Surrogate-model predictions for known or invented materials

| Formula | Theory | Remark | Electron barrier [eV] |
|---|---|---|---|
| AlGaAs2(001)–Cu3Se2 interface | ML-r2SCAN with HSE06 band edges | this method failed a lab check | 1.18 |
| AlN(0001)–Ca3Au interface | ML-r2SCAN with HSE06 band edges | this method failed a lab check | 2.22 |
| Si(111)–EuSi2 interface, with Cl segregation | ML-r2SCAN with HSE06 band edges | this method failed a lab check | 0.60 |
| Ge(111)–HfSi2 interface | ML-r2SCAN with HSE06 band edges | this method failed a lab check | 0.52 |
| AlN(10-10)–Ni2Si interface | ML-r2SCAN with HSE06 band edges | this method failed a lab check | 2.71 |
| CdZnTe2(110)–Ti3SiC2 interface | ML-r2SCAN with HSE06 band edges | this method failed a lab check | 0.43 |
| Hf2Ni on Ge(111) | ML-r2SCAN with HSE06 band edges | this method failed a lab check | 0.50 |
| 3C-SiC(001)–ScRe2 interface | ML-r2SCAN with HSE06 band edges | this method failed a lab check | 0.34 |
| AlGaN2(0001)–LaS interface | ML-r2SCAN with HSE06 band edges | this method failed a lab check | 0.59 |
| Si(111)–YAu interface, with Y segregation | ML-r2SCAN with HSE06 band edges | this method failed a lab check | 0.30 |
| β-Ga2O3(100)–TaCr2 interface | ML-r2SCAN with HSE06 band edges | this method failed a lab check | 0.30 |
| PdCu3 on CdSe(000-1) | ML-r2SCAN with HSE06 band edges | this method failed a lab check | 0.10 |
| AlN(10-10)–NiP3 interface | ML-r2SCAN with HSE06 band edges | this method failed a lab check | 2.32 |
| H-terminated diamond(110)–Ti2Ga interface | ML-r2SCAN with HSE06 band edges | this method failed a lab check | 4.91 |
| NbCrN on InGaAs2(001) | ML-r2SCAN with HSE06 band edges | this method failed a lab check | -0.16 |
| InAlAs2(001)–Au3Zn interface | ML-r2SCAN with HSE06 band edges | this method failed a lab check | 0.72 |
| Ge(110)–Hf2Ni interface | ML-r2SCAN with HSE06 band edges | this method failed a lab check | 0.51 |
| PtPb4 on ZnS(001) | ML-r2SCAN with HSE06 band edges | this method failed a lab check | 1.60 |
| AlN(0001)–BeAu interface | ML-r2SCAN with HSE06 band edges | this method failed a lab check | 2.71 |
| Zr2Ga on AlN(0001) | ML-r2SCAN with HSE06 band edges | this method failed a lab check | 2.53 |
| Nb3Ir on Ge(110) | ML-r2SCAN with HSE06 band edges | this method failed a lab check | 0.53 |
| Pd on 6H-SiC(0001) | ML-r2SCAN with HSE06 band edges | this method failed a lab check | 1.47 |
| InAlAs2(001)–Ti2Cu3 interface | ML-r2SCAN with HSE06 band edges | this method failed a lab check | 0.45 |
| ZnO(10-10)–TaRu interface | ML-r2SCAN with HSE06 band edges | this method failed a lab check | -0.16 |